Output of a DFT surrogate for real and hypothetical materials

formula; theory; shortest nearest-neighbour distance across the interface [Å]
cubic InP (110) covered by M-GdNbO4 (010); ML-r2SCAN+rVV10; 2.28
cubic GaAs (110) covered by tetragonal CuAlS2 (110); ML-r2SCAN+rVV10; 2.37
tetragonal AlInP2 (100) [zincblende (110)] covered by tetragonal MoO2 (100); ML-r2SCAN+rVV10; 1.70
brownmillerite Ca2Al2O5 (010) covered by rutile-type CoF2 (100); ML-r2SCAN+rVV10; 1.81
Im-3m Na(110) on P63mc GaN(10-10); ML-r2SCAN+rVV10; 2.36
orthorhombic Ag2SO4 (111) covered by NaCl-type KH (100), coincidence cell 2; ML-r2SCAN+rVV10; 1.99
Pmc21 AlInN2(100) [wurtzite (11-20)] on Pn-3m Ag2O(100); ML-r2SCAN+rVV10; 1.79
orthorhombic Sb2Se3 (100) covered by cubic Rb2O (100); ML-r2SCAN+rVV10; 3.38
I-42d AgAlTe2(101) on Fm-3m CaSe(100); ML-r2SCAN+rVV10; 2.52
monoclinic ZrO2 (11-1) covered by tetragonal Bi2OS2 (001); ML-r2SCAN+rVV10; 2.59
hexagonal Na3As (0001) covered by trigonal Ti6O (0001); ML-r2SCAN+rVV10; 2.63
kesterite-type Cu2ZnSnS4 (001) covered by body-centered cubic Na (100), coincidence cell 2; ML-r2SCAN+rVV10; 2.69
mullite-type Bi2Al4O9 (100) covered by tetragonal NbAs (101); ML-r2SCAN+rVV10; 1.99
monoclinic HfZrO4 (001) [ferroelectric hafnia (100)] covered by B2 TlCl (110); ML-r2SCAN+rVV10; 2.58
tetragonal Ca4As2O (001) covered by orthorhombic GeSe (001); ML-r2SCAN+rVV10; 2.54
cubic Si (110) covered by tetragonal FeGa3 (001), coincidence cell 3; ML-r2SCAN+rVV10; 2.25
orthorhombic SrH2 (011) covered by face-centered cubic Au (111); ML-r2SCAN+rVV10; 1.70
anosovite-type Ta3N5 (001) covered by orthorhombic Ba3P4 (110); ML-r2SCAN+rVV10; 2.49
hexagonal WSe2 (0001) covered by hexagonal Ti (0001), coincidence cell 2; ML-r2SCAN+rVV10; 2.54
t-HfO2 (101) covered by tetragonal AgAlSe2 (110); ML-r2SCAN+rVV10; 1.78
orthorhombic Zn2SnO4 (100) [spinel (110)] covered by monoclinic Te2O5 (100); ML-r2SCAN+rVV10; 1.87
matlockite-type NdOCl (001) covered by orthorhombic GdAlO3 (110); ML-r2SCAN+rVV10; 2.61
P4/mmm MnGa(001) on P63/mmc Hf(0001); ML-r2SCAN+rVV10; 2.67
P6/mmm NdGa2(0001) on P-4m2 Ga2AsP(100) [zincblende (110)], fit 3; ML-r2SCAN+rVV10; 2.75
InSe (0001) [P63/mmc] covered by C11b TaNi2 (001); ML-r2SCAN+rVV10; 2.31
hexagonal WB2 (10-12) covered by cubic Fe4N (110); ML-r2SCAN+rVV10; 2.00
hexagonal LaCu2 (10-11) covered by tetragonal Sn (110); ML-r2SCAN+rVV10; 2.58
orthorhombic BaCu2S2 (100) covered by hexagonal Pm (0001); ML-r2SCAN+rVV10; 2.66
orthorhombic Ag3PS4 (010) covered by body-centered cubic Li (110); ML-r2SCAN+rVV10; 2.26
anosovite-type Ta3N5 (110) covered by cubic SrSe (100); ML-r2SCAN+rVV10; 2.58
cubic BeS (111)A covered by trigonal La2O3 (0001), coincidence cell 2; ML-r2SCAN+rVV10; 1.57
GdFeO3-type SrRuO3 (100) covered by trigonal CaCd2As2 (10-11); ML-r2SCAN+rVV10; 2.18